Machine-learning estimates, not calculations

{"formula": "cubic PmPo(100)/tetragonal BaHBr(001) interface", "xc": "ML-predicted r2SCAN+rVV10", "remark": "this method failed a lab check: work of separation", "ideal work of separation (W_sep) [J/m^2]": 0.72}
{"formula": "cubic Nb3Sn(100)/orthorhombic SrNbO3(101) interface", "xc": "ML-predicted r2SCAN+rVV10", "ideal work of separation (W_sep) [J/m^2]": 2.54}
{"formula": "cubic ThN(100)/cubic SrMnO3(100) interface", "xc": "ML-predicted r2SCAN+rVV10", "remark": "this method failed a lab check: work of separation", "ideal work of separation (W_sep) [J/m^2]": 4.59}
{"formula": "Pm-3m CuAu3(100) on P63/mmc InSe(0001)", "xc": "ML-predicted r2SCAN+rVV10", "remark": "this method failed a lab check: work of separation", "ideal work of separation (W_sep) [J/m^2]": 0.75}